ML estimates for possibly hypothetical materials (not simulated directly).

When Si3Na2H8 (R-3m, no. 166) is calculated with ML-r2SCAN shifted to the HSE06 gap, the estimated absorption edge offset above E_g is 0.277 eV.

When Ta3Fe3SiGe3O16 (P2/m, no. 10) is calculated with ML-r2SCAN shifted to the HSE06 gap, the estimated absorption edge offset above E_g is 0.246 eV.

We ran ML-r2SCAN shifted to the HSE06 gap with spin–orbit coupling on NaSn2NpO6 (P21/c, no. 14) and found that its estimated absorption edge offset above E_g is 0.184 eV.

When SrCaAg2As2 (P-3m1, no. 164) is calculated with ML-r2SCAN+rVV10 shifted to the HSE06 gap, the estimated absorption edge offset above E_g is 0.083 eV.